Output of a DFT surrogate for materials that may not exist (not simulated directly):

ordered Cs<sub>0.5</sub>K<sub>0.5</sub>Au (space group #2) by ML-r2SCAN+rVV10 and r2SCAN → dimensionless Fröhlich coupling strength for electrons 1.01
RaZn<sub>2</sub>O<sub>3</sub> (space group #44) by ML-DFT (r2SCAN) → dimensionless Fröhlich coupling strength for electrons 1.44
CsNaSeF6 (space group No. 149) by ML-DFT (r2SCAN) → dimensionless Fröhlich coupling strength for electrons 9.0
RbBa2TaNb2O10 (space group Cmcm) by ML-DFT (r2SCAN) → dimensionless Fröhlich coupling strength for electrons 3.09
Al(CrO<sub>4</sub>)(OH) (space group #15) by ML-DFT (r2SCAN) → dimensionless Fröhlich coupling strength for electrons 3.61
W<sub>3</sub>Se<sub>4</sub>S<sub>2</sub> (space group #156) by ML-r2SCAN+rVV10 and r2SCAN → dimensionless Fröhlich coupling strength for electrons 0.0145
CsAsF<sub>6</sub> (space group #148) by ML-DFT (r2SCAN) → dimensionless Fröhlich coupling strength for electrons 6.7
GeSeO (space group #156) by ML-r2SCAN+rVV10 and r2SCAN → dimensionless Fröhlich coupling strength for electrons 0.65
Na2ThF6 (space group No. 136) by ML-DFT (r2SCAN) → dimensionless Fröhlich coupling strength for electrons 9.3
LaVN<sub>3</sub> (space group #1) by ML-DFT (r2SCAN) → dimensionless Fröhlich coupling strength for electrons 1.45
ordered Sn<sub>0.75</sub>Si<sub>0.25</sub>O<sub>2</sub> (space group #121) by ML-DFT (r2SCAN) → dimensionless Fröhlich coupling strength for electrons 1.37
In2GaP3S9 (space group Cm) by ML-r2SCAN+rVV10 and r2SCAN → dimensionless Fröhlich coupling strength for electrons 2.43
Li2In2SeS3 (space group C2) by ML-r2SCAN+rVV10 and r2SCAN → dimensionless Fröhlich coupling strength for electrons 0.79
In<sub>2</sub>Ga<sub>4</sub>S<sub>9</sub> (space group #63) by ML-DFT (r2SCAN) → dimensionless Fröhlich coupling strength for electrons 0.86
LiLuO<sub>2</sub> (space group #141) by ML-DFT (r2SCAN) → dimensionless Fröhlich coupling strength for electrons 2.26
ordered NaMg<sub>0.5</sub>Zn<sub>0.5</sub>As<sub>0.4</sub>P<sub>0.6</sub> (space group #146) by ML-DFT (r2SCAN) → dimensionless Fröhlich coupling strength for electrons 0.63
ZnGe(BO3)2 (space group R-3) by ML-DFT (r2SCAN) → dimensionless Fröhlich coupling strength for electrons 2.17
GaGeS<sub>3</sub> (space group #162) by ML-r2SCAN+rVV10 and r2SCAN → dimensionless Fröhlich coupling strength for electrons 0.70
Ag<sub>2</sub>GeSeO<sub>6</sub> (space group #146) by ML-DFT (r2SCAN) → dimensionless Fröhlich coupling strength for electrons 1.16
LaNbO4 (space group I41/a) by ML-DFT (r2SCAN) → dimensionless Fröhlich coupling strength for electrons 5.5
Cs<sub>4</sub>Sr<sub>2</sub>Ca<sub>6</sub>BiAu<sub>3</sub>O<sub>20</sub> (space group #71) by ML-DFT (r2SCAN) → dimensionless Fröhlich coupling strength for electrons 5.0
CaSeO3 (space group P21) by ML-DFT (r2SCAN) → dimensionless Fröhlich coupling strength for electrons 6.1
K<sub>2</sub>NaI<sub>3</sub> (space group #14) by ML-r2SCAN+rVV10 and r2SCAN → dimensionless Fröhlich coupling strength for electrons 2.49
ZnB4S7 (space group No. 5) by ML-r2SCAN+rVV10 and r2SCAN → dimensionless Fröhlich coupling strength for electrons 0.42
Na<sub>6</sub>PuSi<sub>2</sub>PtO<sub>12</sub> (space group #147) by ML-DFT (r2SCAN) → dimensionless Fröhlich coupling strength for electrons 9.2
SrZr(AlS<sub>3</sub>)<sub>2</sub> (space group #148) by ML-DFT (r2SCAN) → dimensionless Fröhlich coupling strength for electrons 2.86
Mg2Ge2As3Sb (space group C2) by ML-DFT (r2SCAN) → dimensionless Fröhlich coupling strength for electrons 0.092
GaIrSe3 (space group P-31m) by ML-r2SCAN+rVV10 and r2SCAN → dimensionless Fröhlich coupling strength for electrons 0.233
RaSPd (space group C2/m) by ML-DFT (r2SCAN) → dimensionless Fröhlich coupling strength for electrons 1.57
LiCaAsO<sub>4</sub> (space group #62) by ML-DFT (r2SCAN) → dimensionless Fröhlich coupling strength for electrons 2.55
C<sub>15</sub>H<sub>13</sub>BrN<sub>2</sub>O (space group #4) by ML-DFT (r2SCAN) → dimensionless Fröhlich coupling strength for electrons 3.9
Ag2In2SeS3 (space group C2) by ML-r2SCAN+rVV10 and r2SCAN → dimensionless Fröhlich coupling strength for electrons 0.308